Estimated by a model fitted to DFT

Compound  Theory  Remark  Result
strontium hafnate (001) [Pnma] with a magnesium orthogermanate (110) [Fd-3m] overlayer  ML-r2SCAN+rVV10  -  work of separation per unit area 3.2 J/m^2
gallium selenide (0001) [P63/mmc] with a palladium (100) [Fm-3m] overlayer  ML-r2SCAN+rVV10  this method failed a lab check: work of separation  work of separation per unit area 1.1 J/m^2
zinc sulfide (110) [F-43m] with a Ga2AsP (112) [P-4m2] [zincblende (110)] overlayer  ML-r2SCAN+rVV10  -  work of separation per unit area 1.5 J/m^2
Fm-3m LaSb(100) on P21/m Ta2Se3(10-1)  ML-r2SCAN+rVV10  -  work of separation per unit area 0.6 J/m^2
Hf2Ge (101) [I4/mcm] with a platinum manganese (110) [P4/mmm] overlayer  ML-r2SCAN+rVV10  -  work of separation per unit area 3.5 J/m^2
ThIr5 (10-10) [P6/mmm] with an iridium monosilicide (010) [Pnma] overlayer  ML-r2SCAN+rVV10  -  work of separation per unit area 3.9 J/m^2
VTc (111) [Pm-3m] with a tantalum triselenide (10-1) [P21/m] overlayer  ML-r2SCAN+rVV10  -  work of separation per unit area 2.3 J/m^2
tin dioxide (101) with an Al3Sc (111) overlayer  ML-r2SCAN+rVV10  this method failed a lab check: a work of adhesion's change between two substrates  interface separation energy 3.7 J/m^2